Learned estimates of DFT results

Crystal, Space group, Functional, Bulk elastic modulus [GPa]
monoclinic Ga₃MgLa₃, C2/m, ML-r2SCAN, 49.7